formula & symmetry & system & functional & formation energy E_f [eV] \\
\hline
C4H20SiN4Te2 & C2/c & neutral Te vacancy, Te-rich & ML-r2SCAN+rVV10 & 0.74 \\
Ca5In2N8Si2 & P21 & neutral V_N, N-rich & ML-r²SCAN & 2.38 \\
Al2Ba4O12RuSr & C2/m & neutral V_Al, Al-rich & ML-r²SCAN & 10.19 \\
Sr2Ag2Te3 & C2/m & neutral Ag vacancy, Ag-rich & ML-r²SCAN & 0.44 \\
ordered In4HgTe1.5Se0.5N & P4/mmm & neutral V_In, In-rich & ML-r2SCAN+rVV10 & 0.01 \\
CuHg8Mg7O16 & C2/m & neutral V_O, O-rich & ML-r²SCAN & 2.15 \\
O6RhRuTi & P-31c & neutral V_O, O-rich & ML-r²SCAN & 3.03 \\
PdRh3Ta2 & Pmmm & neutral V_Pd, Pd-rich & ML-r²SCAN & 2.42 \\
Cs2S4Se & Pnma & neutral V_S, S-rich & ML-r²SCAN & 0.35 \\
Ca5Nb4O15 & P-3m1 & neutral V_Ca, Ca-rich & ML-r²SCAN & 9.27 \\
FeGaTiO5 & C2/m & neutral O vacancy, O-rich & ML-r2SCAN+U & 3.96 \\
CaPdS3Sr & C2/m & neutral V_Pd, Pd-rich & ML-r²SCAN & 1.73 \\
In2S5Sr4Te2 & P4/mbm & neutral V_S, S-rich & ML-r²SCAN & 2.47 \\
HfN2V & P4/mmm & neutral v_V, V-rich & ML-r²SCAN & 1.38 \\
V2Zn6Si3N6O8 & Pm-3m & neutral N vacancy, N-rich & ML-r²SCAN & 1.97 \\
O2PbPt & Imma & neutral V_O, O-rich & ML-r²SCAN & 2.70 \\
Mg8Ni2Pt & C2/m & neutral Ni vacancy, Ni-rich & ML-r²SCAN & 0.64 \\
BaO3Sr2 & Immm & neutral V_O, O-rich & ML-r²SCAN & 6.49 \\
C12H18NiO4 & P-1 & neutral V_O, O-rich & ML-r²SCAN & 3.47 \\
Ti2YN & P63/mmc & neutral Ti vacancy, Ti-rich & ML-r²SCAN & 2.75 \\
HfGe7O16 & P2 & neutral O vacancy, O-rich & ML-r²SCAN & 3.23 \\
C4Cr4Sr & I4/m & neutral V_C, C-rich & ML-r²SCAN & 1.60 \\
Gd6MoO12 & R-3 & neutral V_Gd, Gd-rich & ML-r²SCAN & 12.58 \\
B4GdV & I4/m & neutral v_Gd, Gd-rich & ML-r²SCAN & 5.02 \\
CuCoTe4 & C2/m & neutral Co vacancy, Co-rich & ML-r²SCAN & 1.25 \\
Na2O4SnZn & I-42m & neutral V_Zn, Zn-rich & ML-r²SCAN & 6.70 \\
GeHf2V3 & P63/mmc & neutral v_V, V-rich & ML-r²SCAN & 1.96 \\
B4Mn3Zn & Pmmm & neutral V_Mn, Mn-rich & ML-r²SCAN & 1.72 \\
Ni5InPo & P4/mmm & neutral In vacancy, In-rich & ML-r²SCAN & 2.00 \\
AgAu3Zn4 & R-3m & neutral V_Zn, Zn-rich & ML-r²SCAN & 0.26 \\
InMg2RhS4 & Pmn21 & neutral V_S, S-rich & ML-r²SCAN & 2.74 \\
Al23Ba6 & Fm-3m & neutral V_Ba, Ba-rich & ML-r²SCAN & 2.06 \\